Estimated by a model fitted to DFT

MoSi₂(101) with a Na(110) overlayer / ML-predicted r²SCAN+rVV10 / ideal work of separation (W_sep): 1.54 J/m2
Al₃Sc(111) deposited on B-terminated aluminium diboride-structured AlB₂(0001) / ML-predicted r²SCAN+rVV10 (remark: this method has passed no lab check, and failed one on pairs that react) / separation work: 3 J/m2